These calculated values have been blurred a little, so none is exact.

At the approximate HSE06 + spin-orbit coupling level, the barrier height for electrons going from MgSe to Hg0.375Zn0.625Se for a MgSe/HgxZn1−xSe (x = 0.375) heterostructure, strained to InP (001) is -1.45 eV.
Method: approximate HSE06 + spin-orbit coupling; property: barrier height for electrons going from Al0.5625Ga0.4375As to AlAs; structure: an AlxGa1−xAs (x = 0.5625)/AlAs heterostructure, strained to AlAs0.625P0.375 (001); value: about -0.2 eV.
The short answer is that the approximate HSE06 + spin-orbit coupling barrier height for electrons going from In0.3125Ga0.6875As to In0.875Ga0.125P for In0.3125Ga0.6875As/In0.875Ga0.125P on InP(001) is 0.5 eV.
In the approximate HSE06 + spin-orbit coupling description of a Ge/Si0.28125Ge0.65625Sn0.0625 heterostructure, strained to Ge (001), the barrier height for electrons going from Ge to Si0.28125Ge0.65625Sn0.0625 is about 0.03 eV.
The predicted barrier height for electrons going from KTaO3 to LaAl0.25Sc0.75O3 for a KTaO3/LaAlxSc1−xO3 (x = 0.25) heterostructure, strained to KTaO3 (001) (remark: this method failed a lab check: barrier for electrons), using approximate dielectric-dependent hybrid + spin-orbit coupling, is 2.6 eV.
Next is an InxAl1−xAs (x = 0.6875)/InAs1−xPx (x = 0.3125) heterostructure, strained to InP (001), where approximate HSE06 + spin-orbit coupling puts the barrier height for electrons going from In0.6875Al0.3125As to InAs0.6875P0.3125 at about -0.16 eV.
